# Neural-network predictions (not calculations)

Calculations on C<sub>12</sub>H<sub>12</sub>CuN<sub>2</sub>O<sub>8</sub> in P-1, #2 with ML-r²SCAN+rVV10 yield an energy of formation of -0.50 eV per atom. Calculations on PtOsMo<sub>6</sub> in Pm-3, #200 with ML-r²SCAN yield an energy of formation of -0.07 eV per atom. With ML-r²SCAN, we obtain for Zr<sub>4</sub>Nb<sub>2</sub>BaO<sub>14</sub> in Cmm2, #35 an energy of formation of -3.42 eV per atom. With ML-r²SCAN, we obtain for CaSi<sub>12</sub>Sn<sub>2</sub>IrRu in P4/mmm, #123 an energy of formation of -0.11 eV per atom. Calculations on Ba<sub>3</sub>Ca<sub>3</sub>ZnSiAg<sub>6</sub>As<sub>8</sub> in P-3m1, #164 with ML-r²SCAN+rVV10 yield an energy of formation of -0.79 eV per atom. Calculations on InAmTmNa<sub>3</sub>F<sub>12</sub> in Pmmm, #47 with ML-r²SCAN yield an energy of formation of -3.51 eV per atom. With ML-r²SCAN, we obtain for NbZr<sub>2</sub>S in R-3m, #166 an energy of formation of -0.80 eV per atom. With ML-HSE06+D3, we obtain for In2Te2S in Pnma an energy of formation of -0.44 eV per atom. Calculations on K5RbIn2Sn2Ga2 in C2 with ML-r²SCAN+rVV10 yield an energy of formation of -0.27 eV per atom. With ML-r²SCAN+rVV10, we obtain for CaTl<sub>2</sub>Te<sub>5</sub>PtPb<sub>2</sub> in R3c, #161 an energy of formation of -0.59 eV per atom. With ML-r²SCAN+rVV10, we obtain for CuYSrSe<sub>2</sub>S in Cmcm, #63 an energy of formation of -1.86 eV per atom. With ML-r²SCAN, we obtain for Pt<sub>3</sub>Ni<sub>2</sub>Cr in Cmmm, #65 an energy of formation of -0.22 eV per atom. Calculations on Ti4Nb3W2Ni5 in Cm with ML-r²SCAN yield an energy of formation of -0.21 eV per atom. Calculations on TaMgLaCaO<sub>6</sub> in R3, #146 with ML-r²SCAN yield an energy of formation of -3.40 eV per atom. Calculations on Ba11CuMoN5 in P1 with ML-r²SCAN yield an energy of formation of -0.50 eV per atom. With ML-r²SCAN, we obtain for Lu<sub>4</sub>Mg<sub>2</sub>SiSnC<sub>2</sub> in P4/mbm, #127 an energy of formation of -0.56 eV per atom.